ZnMg2NiB (P4/mmm) was studied in ML-r²SCAN, where its elastic stiffness C12 equals 35 GPa.
PtAl5P4 (I4/mmm) was studied in ML-r²SCAN, where its wavelength of the reflectance dip equals 579 nm.
Within ML-r2SCAN+rVV10, Sr<sub>2</sub>Ge(100) (Pnma) deposited on HfO<sub>2</sub>(010) (Pbca) is found to have an interfacial dipole of -1.52 eV.
Within ML-r²SCAN, orthorhombic SnTi<sub>2</sub>CaO<sub>6</sub> (Pmc2<sub>1</sub>) is found to have a first-moment Debye temperature of 638 K.
orthorhombic Ta<sub>2</sub>CoBaNa<sub>2</sub>O<sub>8</sub> (Pmn2<sub>1</sub>) was studied in ML-r2SCAN+U shifted to the HSE06 gap, where its Δn (long-wavelength limit) equals 0.0182.
Within ML-r²SCAN, Sc3SCu2Sn3 (P-62m) is found to have a solar absorptance at zero transmittance of 47.7 %.
the interface of In<sub>x</sub>Ga<sub>1−x</sub>N (x = 0.25) with Mg<sub>x</sub>Zn<sub>1−x</sub>O (x = 0.125) on a (0001) Al<sub>0.6875</sub>Ga<sub>0.3125</sub>N substrate was studied in ML-HSE06 + SOC, where its estimated band gap of In<sub>0.25</sub>Ga<sub>0.75</sub>N equals 2.16 eV.
Within ML-r2SCAN+U, monoclinic MnLaSrSbO<sub>6</sub> (Pc) is found to have a min(E<sub>non</sub>-FM) − E<sub>FM</sub> of -9 meV per magnetic atom.
Within ML-r²SCAN, cubic FeTaSb (F-43m) is found to have a refr. index of 4.42.
Within ML-r2SCAN+rVV10 and r2SCAN, tetragonal Al<sub>2</sub>AuAgTe<sub>4</sub> (I-4) is found to have a highest polar LO phonon frequency of 325 cm^-1.
Y5VZn5Ga2 (P-31m) was studied in ML-r²SCAN, where its product of resistivity and electron mean free path along the most favourable axis equals 28.6 ×10⁻¹⁶ Ω m².
Within ML-r²SCAN, Hf2CuPd3 (P4/nmm) is found to have a ρ<sub>calc</sub> of 12.6 g cm⁻³.
Within ML-r²SCAN, hexagonal GaHf<sub>2</sub>N (P6<sub>3</sub>/mmc) is found to have an Im ε<sub>inter</sub> at ħω = 1.5 eV of 23.2.
hexagonal Ti<sub>15</sub>Ta<sub>21</sub>Ba<sub>7</sub>C<sub>7</sub> (P6<sub>3</sub>) was studied in ML-r²SCAN, where its average volume per atom equals 20.0 A^3/atom.
orthorhombic Ba<sub>2</sub>V<sub>2</sub>Ge<sub>7</sub>Rh<sub>3</sub>W<sub>8</sub> (Immm) was studied in ML-r²SCAN, where its elastic stiffness C33 equals 198 GPa.
Within ML-r2SCAN+U shifted to the HSE06 gap, tetragonal NiCuB<sub>5</sub>O<sub>6</sub>F<sub>4</sub> (I4/mmm) is found to have a photon energy at which the direct absorption coefficient reaches 1 μm⁻¹ of 3.89 eV.
Within ML-r2SCAN+rVV10, P63/mmc Co(0001) on P3221 SiO2(10-10) is found to have a shortest nearest-neighbour distance across the interface of 1.93 Å.
Within ML-r2SCAN+rVV10, monoclinic PdSrCl<sub>4</sub>F<sub>2</sub> (P2<sub>1</sub>) is found to have a B/G ratio of 2.17.
Within ML-r²SCAN, Al3Fe2CoNi4Ir2 (Cmmm) is found to have an inverse volume compressibility of 209 GPa.
trigonal GdInS<sub>3</sub> (P-3) was studied in ML-r2SCAN+rVV10, where its B/G ratio equals 2.62.
Within ML-r²SCAN, triclinic CsSbS<sub>2</sub>O<sub>8</sub> (P-1) is found to have an average volume per atom of 16.2 A^3/atom.
hexagonal Ca<sub>5</sub>GaSn<sub>3</sub>P<sub>2</sub>Pt<sub>5</sub> (P6/mmm) was studied in ML-r²SCAN, where its reflectance R(λ<sub>dip</sub>) equals 40.6 %.
VB<sub>2</sub>(10-11) (P6/mmm) deposited on La(0001) (P6<sub>3</sub>/mmc) was studied in ML-r2SCAN+rVV10, where its ΔΦ (VB<sub>2</sub> relative to La) equals 1.36 eV.
Zn3Mo4O9 (C2) was studied in ML-r2SCAN+U shifted to the HSE06 gap, where its photon energy at which the direct absorption coefficient reaches 1 μm⁻¹ equals 2.43 eV.
RuCuZn6 (Cmmm) was studied in ML-r²SCAN, where its lateral contraction ratio ν equals 0.344.
Within ML-r²SCAN, orthorhombic AlO<sub>4</sub>N (P222<sub>1</sub>) (temp. 300 K) is found to have an isochoric heat capacity per unit volume of 1.87 MJ/(m³ K).
Within ML-r2SCAN+U, chalcocyanite (cupric sulfate) is found to have an estimated smallest direct gap of 2.14 eV.
Within ML-r²SCAN, tetragonal Au<sub>2</sub>CoYB (P4/mmm) is found to have an Im ε<sub>inter</sub> at ħω = 0.5 eV of 38.4.
Ta3N2 (C2/m) was studied in ML-r²SCAN, where its minimum plasma energy ħω_p equals 3.61 eV.
Within ML-r²SCAN, orthorhombic Pt<sub>8</sub>Sr<sub>2</sub>P (Amm2) is found to have a modulus of elasticity in tension of 167 GPa.
Ni3RhTe8 (P-3m1) was studied in ML-r2SCAN+rVV10, where its DOS at E<sub>F</sub> equals 0.407 per eV per atom.
monoclinic NpIn<sub>3</sub>Br<sub>7</sub> (Cm) was studied in ML-r2SCAN+rVV10, where its estimated energy gap including spin-orbit interaction equals 0.82 eV.